Machine-learning estimates, not calculations

P4132 Ta3Al2C(100) on Pnnm NiSb2(010); surrogate r2SCAN+rVV10; work of separation (WoS) 2.46 J/m^2